Estimates from a network trained on simulations for real and hypothetical materials (not simulated directly):

We ran an ML model of a learned potential on melt-quenched amorphous Se37Te27Ge18As18 and found that its mass density is 4.60 g/cm3.
We ran ML-r2SCAN+rVV10 on the Pm-3m TbZn(111)/P2/c ScTaO4(010) interface (remark: this method failed a lab check) and found that its work per unit area to separate the interface into two free surfaces is 1.71 J/m^2.